Learned estimates of DFT results for materials that may not exist.

Sr2PdCu6Si (R-3m)
functional: ML-r2SCAN
ΔHf: -0.2 eV atom⁻¹